Surrogate-model predictions

At the ML-HSE06 level, the first-neighbour pair formed by B at a site normally held by Si and Mg on the Si sublattice in 4H-SiC shows a binding energy (positive if they attract) (B_Si(-1) + Mg_Si(+1) → B_Si–Mg_Si(0)) of 0.87 eV.
According to surrogate HSE06, the Li_i defect and P at a site normally held by Al side by side in θ-Al2O3 has a binding energy for E_F pinned at the conduction band's bottom of 1.72 eV.
According to ML-estimated HSE06, interstitial Cr with the Li-on-Ga substitution as its nearest neighbour in wurtzite GaN has a binding energy (positive if they attract) (Fermi level at mid-gap) of 3.44 eV.
According to ML-estimated r2SCAN, Se on interstitial sites [-2] in HfO2 (polar orthorhombic) has a migration energy of 1.16 eV.
According to surrogate HSE06, a single Co interstitial next to the Pt-on-Si substitution in Si-I has a stabilization energy of the pair in Pt_Si(-1) + Co_i(0) → Pt_Si–Co_i(-1) of 1.22 eV.